These calculated values have been blurred a little, so none is exact

baddeleyite (zirconium oxide), Ca_{Zr} defect by approximate HSE06 (remark: the host may rearrange around Ca_Zr(0)) => (0/-2) defect level above the top of the valence band 1.94 eV
β-Si3N4 (P63/m), C on N's site next to Ti on Si's site by approximate HSE06 => (-1/-2) defect level above the top of the valence band 5.05 eV
tungstenite (tungsten(IV) sulfide) (P63/mmc, No. 194), Mo_{W}-Va_{S} by approximate HSE06 => (0/-1) defect level above the top of the valence band 0.78 eV
o-hafnium dioxide (Pca21, No. 29), Mg_{Hf}-Sc_{Hf} by approximate HSE06 => (0/-1) defect level above the top of the valence band 0.28 eV
α-aluminium oxide, F_{O}-N_{O} by approximate HSE06 => (+2/+1) defect level above the top of the valence band 1.28 eV
h-boron nitride (P63/mmc, No. 194), Be_{B}-C_{N} by approximate HSE06 => (-1/-2) defect level above the top of the valence band 3.8 eV
beta-Ga2O3 (C2/m), C on O's site next to Ca on Ga's site by approximate HSE06 (remark: the host may rearrange around C_O–Ca_Ga(+1)) => (+1/0) defect level above the top of the valence band 2.77 eV
wurtzite gallium mononitride, C_{N}-Mg_{Ga} by approximate HSE06 => (+4/+2) defect level above the top of the valence band 0.53 eV
quartz (silicon(IV) oxide) (P3221, No. 154), Zr_{Si}-Zr_{Si} by approximate HSE06 => (+1/0) defect level above the top of the valence band 0.58 eV
diamond cubic elemental silicon (Fd-3m, No. 227), Ga_{Si}-Pt_{Si} by approximate HSE06 => (+1/0) defect level above the top of the valence band 0.47 eV
zincite (zinc monoxide), Cu_{Zn}-S_{O} by approximate HSE06 (remark: Cu_Zn–S_O can rearrange into a lower defect; at or just beyond a band edge in HSE06) => (0/-1) defect level above the top of the valence band 2.89 eV
α-tin(II) oxide (P4/nmm, No. 129), Ga_{Sn}-Ga_{Sn} by approximate HSE06 => (+2/0) defect level above the top of the valence band -0.49 eV
C-type yttrium(III) oxide, Hf_{Y}-H_{i} by approximate HSE06 (remark: at or just beyond a band edge in HSE06) => (-1/-2) defect level above the top of the valence band 6.52 eV
ZB gallium monoarsenide, Cu_{Ga} defect by approximate HSE06 => (0/-1) defect level above the top of the valence band -0.07 eV
rock-salt magnesium monoxide, Ga_{Mg}-Va_{O} by approximate HSE06 => (+1/0) defect level above the top of the valence band 5.56 eV
zinc-blende GaSb (F-43m), vacancy of Ga next to interstitial H by approximate HSE06 => (-1/-2) defect level above the top of the valence band 0.62 eV
4H-carborundum, F_{C}-Ge_{Si} by approximate HSE06 => (+3/+1) defect level above the top of the valence band 0.73 eV
CaF2 (Fm-3m), La on Ca's site next to interstitial H by approximate HSE06 (remark: the host may rearrange around La_Ca–H_i(-1)) => (0/-1) defect level above the top of the valence band 8.82 eV
wurtzite aluminium nitride, Li_{Al}-Li_{Al} by approximate HSE06 (remark: the host may rearrange around Li_Al–Li_Al(0); Li_Al–Li_Al can rearrange into a lower defect) => (0/-1) defect level above the top of the valence band 1.84 eV
ordered Hf0.5Zr0.5O2 (Pc, No. 7), F_{O}-H_{i}, ordered arrangement of the alloy atoms by approximate HSE06 => (0/-2) defect level above the top of the valence band 4.63 eV
zircon-type hafnium(IV) silicate, Si_{Hf}-Y_{Hf} by approximate HSE06 => (-1/-2) defect level above the top of the valence band 5.65 eV
A-lanthanum(III) oxide, Ge_{La}-Va_{La} by approximate HSE06 (remark: the host may rearrange around Ge_La–v_La(0); Ge_La–v_La can rearrange into a lower defect) => (0/-2) defect level above the top of the valence band 1.22 eV
rhombohedral lanthanum aluminum oxide, Mg_{Al}-Va_{La} by approximate HSE06 (remark: the host may rearrange around Mg_Al–v_La(0)) => (0/-3) defect level above the top of the valence band 1.33 eV
cassiterite (tin(IV) oxide), N_{O}-Nb_{Sn} by approximate HSE06 => (+1/0) defect level above the top of the valence band 1.43 eV